OK so BaLa2Pd3O10 has an ML-estimated band-gap energy of 3.2 eV.